| Formula | Space group | System | Functional | Remark | Result |
|---|---|---|---|---|---|
| TlGe2GaSe4 | I222 | (010) surface | ML-r²SCAN+rVV10 | - | surface energy σ 0.3 J/m^2 |
| SiAlLaON glass (15.3 at.% Si, 13 at.% Al, 9.9 at.% La, 55.6 at.% O and 6.2 at.% N) | - | - | ML-hybrid DFT (HSE06) | a learned potential made the glass | predicted energy gap including band tails 4.8 eV |
| Mo | Im-3m | dilute Ru solute | ML-DFT (r2SCAN) | - | heat of solution ΔH_sol from the pure element 0.6 eV |
| Ba2SmNbO6 | Fm-3m, #225 | - | ML-DFT (r2SCAN) | - | valence-band hole effective mass 2.3 m_e |